amorphous 74SiO₂·16ZnO·10ZrO₂ was studied in ML-r2SCAN (remark: a learned potential made the glass), where its ε(0) equals 5.6.
Within ML-r2SCAN, amorphous 56.2Al₂O₃·25MgO·18.8SiO₂ (remark: a learned potential made the glass) is found to have an ε(0) of 8.
Within ML-r2SCAN, amorphous Ag56Mg35B9 oxide (remark: a learned potential made the glass) is found to have an ε(0) of 13.
Within ML-r2SCAN, amorphous (HfO₂)₀.₈₆(SiO₂)₀.₁₄ (remark: a learned potential made the glass) is found to have an ε(0) of 16.